# Values estimated by a neural network (not calculations)

When K8Sb8Se3S21 (Immm) is calculated with ML-r2SCAN+rVV10 (remark: without LO-TO splitting), the top zone-centre optical mode is 407 cm-1.

We ran ML-DFT (r2SCAN) on Al2BaS4 (Cccm) (remark: without LO-TO splitting) and found that its top zone-centre optical mode is 513 cm-1.

When layered perovskite Ta2SrLi2O7 (I4/mmm) is calculated with ML-DFT (r2SCAN) (remark: without LO-TO splitting), the top zone-centre optical mode is 826 cm-1.

We ran ML-r2SCAN+U on FeBi19O30 (R-3m) (remark: without LO-TO splitting) and found that its top zone-centre optical mode is 641 cm-1.

We ran ML-DFT (r2SCAN) on Cs2Ga3Fe3Si3Cl2O23 (Pnma) (remark: without LO-TO splitting) and found that its top zone-centre optical mode is 1189 cm-1.

We ran ML-DFT (r2SCAN) on Sn3Zn3P4 (P-42_1m) (remark: without LO-TO splitting) and found that its top zone-centre optical mode is 343 cm-1.

We ran ML-DFT (r2SCAN) on Sm2AlF9 (C2/c) (remark: without LO-TO splitting) and found that its top zone-centre optical mode is 678 cm-1.

We ran ML-r2SCAN+U on CoMo2O10P2 (P2_1/c) (remark: without LO-TO splitting) and found that its top zone-centre optical mode is 1163 cm-1.

When BiScS3 (P21/m) is calculated with ML-r2SCAN+rVV10 (remark: without LO-TO splitting), the top zone-centre optical mode is 345 cm-1.

When SrSiAs2 (I-42d) is calculated with ML-r2SCAN+rVV10 (remark: without LO-TO splitting), the top zone-centre optical mode is 406 cm-1.

When Zn5(PO4)3Cl (P63/m) is calculated with ML-DFT (r2SCAN) (remark: without LO-TO splitting), the top zone-centre optical mode is 1154 cm-1.

We ran ML-DFT (r2SCAN) on CaCd3O4 (Cmmm) (remark: without LO-TO splitting) and found that its top zone-centre optical mode is 471 cm-1.

When In3ZnBa2 (Cm) is calculated with ML-DFT (r2SCAN) (remark: without LO-TO splitting), the top zone-centre optical mode is 148 cm-1.

When V4Na3O12 (P1) is calculated with ML-r2SCAN+U (remark: without LO-TO splitting), the top zone-centre optical mode is 1017 cm-1.

When ZnBa2P2 (Ibam) is calculated with ML-r2SCAN+rVV10 (remark: without LO-TO splitting), the top zone-centre optical mode is 273 cm-1.

When Ga2MgBa2P4 (C2/m) is calculated with ML-r2SCAN+rVV10 (remark: without LO-TO splitting), the top zone-centre optical mode is 357 cm-1.